ML-r2SCAN, against HSE06's band edges gives hydrogen at an interstitial site in LiCu3HfTe4 (P-43m, cubic) a depth ΔE of the deepest defect level from the closer of Ec and Ev of 0.89 eV. ML-r²SCAN gives ZrRu5In2 (I4/mmm, tetragonal) an optical absorption per unit volume of a small spherical particle in water between 700 and 1350 nm of 3.08 μm²/μm³. ML-r2SCAN+rVV10 gives Ag2Te2Se (P-1, triclinic) a spectral width of the indefinite-permittivity range of 0.000 eV. ML-r2SCAN+rVV10 gives Na4EuP2S8 (Ibam) a d ln μ/d ln V of the magnetic moment μ of 0.02. ML-r2SCAN shifted to the HSE06 gap gives TlPrMo2O8 (Pbcn, orthorhombic) a direct absorption onset at α = 10 μm⁻¹ of 4.94 eV. ML-r2SCAN+rVV10 predicts that SiTeO (R-3m, rhombohedral) has a density ρ of 4.13 g cm⁻³. ML-r²SCAN predicts that a neutral vacancy on the iridium sublattice in Mn3NiIr4 (Pmmm, orthorhombic) (Ir-rich regime) has a variation of the total magnetic moment of 0.65 μB. ML-r2SCAN+rVV10 predicts that GeAsP (P-1, triclinic) has an average elastic wave velocity vm of 2.42 km s⁻¹. ML-r²SCAN predicts that Sc3MgGa2 (P4/mmm, tetragonal) has a lowest plasma frequency ωp of 2.38 eV. ML-r2SCAN+rVV10 predicts that Fm-3m ScSe(100) on Pa-3 PtP2(100) has a shortest interfacial contact distance of 2.57 Å. ML-r²SCAN gives CaMg2Si2O7 (C2/c, monoclinic) (evaluated at temperature T = 300 K) a median heat-carrier speed of 3.60 km s⁻¹. ML-HSEsol gives Sr2ZrSe4 (P21/m, monoclinic) a predicted smallest direct gap of 2.77 eV. ML-r2SCAN+U gives KRaFeBiO4 (P21/m) a density ρ of 6.54 g cm⁻³. ML-r2SCAN and r2SCAN+rVV10 gives AsSiSe3 (R-3) an ionic dielectric constant of 14.4. ML-r2SCAN+rVV10 predicts that BaAcBr5 (C2/c, monoclinic) has an n-type DOS effective mass of 2.11 m₀. ML-r²SCAN gives TiMo2MnC2 (P63/mmc) a zero-point energy of 62.8 meV/atom.